amorphous Ta1O1.52N0.65 on monolayer WS2 was studied in ML-r2SCAN with hybrid band edges (remark: a learned potential made the glass; this method failed a lab check), where its CBO (Ta<sub>1</sub>O<sub>1.52</sub>N<sub>0.65</sub> relative to WS<sub>2</sub>) equals 0.28 eV.
a-Ca<sub>0.8</sub>Si<sub>0.2</sub>O<sub>1.2</sub> on ML WSe<sub>2</sub> was studied in ML-r2SCAN with hybrid band edges (remark: a learned potential made the glass; this method failed a lab check), where its CBO (Ca<sub>0.8</sub>Si<sub>0.2</sub>O<sub>1.2</sub> relative to WSe<sub>2</sub>) equals 2.81 eV.
a-Mg<sub>0.6</sub>Nb<sub>0.4</sub>O<sub>1.6</sub> on GaN was studied in ML-r2SCAN with hybrid band edges (remark: a learned potential made the glass; this method failed a lab check), where its CBO (Mg<sub>0.6</sub>Nb<sub>0.4</sub>O<sub>1.6</sub> relative to GaN) equals 1.16 eV.
Within ML-r2SCAN with hybrid band edges, amorphous Hf1O1.22N0.52 on Si (remark: a learned potential made the glass; this method failed a lab check) is found to have a CBO (Hf<sub>1</sub>O<sub>1.22</sub>N<sub>0.52</sub> relative to Si) of 1.00 eV.
a-Ge<sub>0.7</sub>Ti<sub>0.3</sub>O<sub>2</sub> on GaN was studied in ML-r2SCAN with hybrid band edges (remark: a learned potential made the glass; this method failed a lab check), where its CBO (Ge<sub>0.7</sub>Ti<sub>0.3</sub>O<sub>2</sub> relative to GaN) equals 1.35 eV.
amorphous Nb0.6Hf0.4O2.3 on GaN was studied in ML-r2SCAN with hybrid band edges (remark: a learned potential made the glass; this method failed a lab check), where its CBO (Nb<sub>0.6</sub>Hf<sub>0.4</sub>O<sub>2.3</sub> relative to GaN) equals 0.98 eV.
a-Hf<sub>0.9</sub>B<sub>0.1</sub>O<sub>1.42</sub>P<sub>0.35</sub> on ML WS<sub>2</sub> was studied in ML-r2SCAN with hybrid band edges (remark: a learned potential made the glass; this method failed a lab check), where its CBO (Hf<sub>0.9</sub>B<sub>0.1</sub>O<sub>1.42</sub>P<sub>0.35</sub> relative to WS<sub>2</sub>) equals 1.56 eV.
amorphous HfTaN3 on Ge7Sn was studied in ML-r2SCAN with hybrid band edges (remark: a learned potential made the glass; this method failed a lab check), where its CBO (HfTaN<sub>3</sub> relative to Ge<sub>7</sub>Sn) equals 1.45 eV.
Within ML-r2SCAN with hybrid band edges, a-TaO<sub>1.82</sub>N<sub>0.45</sub> on 3C-SiC (remark: a learned potential made the glass; this method failed a lab check) is found to have a CBO (Ta<sub>1</sub>O<sub>1.82</sub>N<sub>0.45</sub> relative to 3C-SiC) of 0.94 eV.
Within ML-r2SCAN with hybrid band edges, a-Al<sub>0.6</sub>Ga<sub>0.4</sub>O<sub>1.5</sub> on Si (remark: a learned potential made the glass; this method failed a lab check) is found to have a CBO (Al<sub>0.6</sub>Ga<sub>0.4</sub>O<sub>1.5</sub> relative to Si) of 0.46 eV.
Within ML-r2SCAN with hybrid band edges, amorphous Ga0.7Hf0.3O1.65 on monolayer WS2 (remark: a learned potential made the glass; this method failed a lab check) is found to have a CBO (Ga<sub>0.7</sub>Hf<sub>0.3</sub>O<sub>1.65</sub> relative to WS<sub>2</sub>) of 0.48 eV.
Within ML-r2SCAN with hybrid band edges, a-Nb<sub>0.9</sub>Zn<sub>0.1</sub>O<sub>1.43</sub>N<sub>0.61</sub> on InGaAs<sub>2</sub> (remark: a learned potential made the glass; this method failed a lab check) is found to have a CBO (Nb<sub>0.9</sub>Zn<sub>0.1</sub>O<sub>1.43</sub>N<sub>0.61</sub> relative to InGaAs<sub>2</sub>) of 1.07 eV.
Within ML-r2SCAN with hybrid band edges, a-Al<sub>0.6</sub>La<sub>0.4</sub>O<sub>1.5</sub> on Ge<sub>7</sub>Sn (remark: a learned potential made the glass; this method failed a lab check) is found to have a CBO (Al<sub>0.6</sub>La<sub>0.4</sub>O<sub>1.5</sub> relative to Ge<sub>7</sub>Sn) of 3.36 eV.
Within ML-r2SCAN with hybrid band edges, amorphous GeZnO3 on GaN (remark: a learned potential made the glass; this method failed a lab check) is found to have a CBO (GeZnO<sub>3</sub> relative to GaN) of 0.49 eV.
Within ML-r2SCAN with hybrid band edges, a-Lu<sub>0.9</sub>Sr<sub>0.1</sub>O<sub>1.45</sub> on 4H-SiC (remark: a learned potential made the glass; this method failed a lab check) is found to have a CBO (Lu<sub>0.9</sub>Sr<sub>0.1</sub>O<sub>1.45</sub> relative to 4H-SiC) of -0.11 eV.
Within ML-r2SCAN with hybrid band edges, a-SmTaO<sub>4</sub> on Si (remark: a learned potential made the glass; this method failed a lab check; 4f levels left out) is found to have a CBO (SmTaO<sub>4</sub> relative to Si) of 1.26 eV.